Machine-learning estimates, not calculations

Rh (001) on top of LaGaO3 (010) (orthorhombic perovskite structure); estimated r²SCAN+rVV10 (remark: this method failed a lab check: a work of adhesion's change between two substrates); work of separation 2.4 J/m²
Pbam Ru5Si3(010) on P4/nmm LaCuOS(001); estimated r²SCAN+rVV10 (remark: this method failed a lab check: work of separation); work of separation 2.68 J/m²
Fm-3m Ir(111) on Pnnm Zr2Se(010); estimated r²SCAN+rVV10; work of separation 4.63 J/m²
P21/c MoO2(10-1) on Cmcm NiB(010); estimated r²SCAN+rVV10; work of separation 1.04 J/m²
K (110) on top of Bi2O3 (010) (bismite structure); estimated r²SCAN+rVV10 (remark: this method failed a lab check: a work of adhesion's change between two substrates); work of separation 0.7 J/m²
Fm-3m Co2MnSi(110) on Pm-3n Mo3Ge(110); estimated r²SCAN+rVV10; work of separation 4.44 J/m²
orthorhombic Ni3B (010) covered by cubic LaB6 (111); estimated r²SCAN+rVV10; work of separation 3.52 J/m²
orthorhombic YCuS2 (001) covered by hexagonal Ru (10-10); estimated r²SCAN+rVV10 (remark: this method failed a lab check: work of separation); work of separation 1.46 J/m²